Estimates, from a fitted model

Lab notebook, p. 12: Bi2FeYb6 (P-62m), ML-estimated a-axis length = 7.4 Å
Lab notebook, p. 12: HoTiPt11 (I4/mmm), ML-estimated a-axis length = 5.53 Å
Lab notebook, p. 12: H3Ga2C (P4_132), ML-estimated a-axis length = 6.9 Å
Lab notebook, p. 12: RbGd0.9Ho0.1O2 (R-3m), ML-estimated a-axis length = 3.77 Å